Cu$_{12}$PdIn$_3$ intermetallic [#47]
functional: ML-r2SCAN
cell volume per atom: 13.4 Å^3/atom

Sr$_2$Rh$_4$IrSi$_4$ (strontium rhodium iridium silicide) [#69]
functional: ML-r2SCAN
absorption cross section per particle volume (C$_{abs}$/V) for a small sphere immersed in water, 400 to 700 nm: 19.7 μm²/μm³